ML-HSE06 predicts that amorphous Ge12As13Se75 (remark: a learned potential made the glass) has a predicted bandgap without tail states of 2.31 eV.
ML-r²SCAN+rVV10 predicts that R-3m Bi(0001) on P63/mcm Zr5Ge3(0001) (remark: this method failed a lab check) has an interfacial work of separation of 2.10 J/m².